Estimates, from a fitted model

# ML-estimated bulk modulus [GPa]
NdGa2Os2: 145
Zr2.93Ni2Sn0.07: 124
P3O4: 15.1
Nd2InNi2: 68
Sc2Ti: 67
GdVN3: 156
LiSmSi2: 71
Ag3Sb3MoO10: 50.0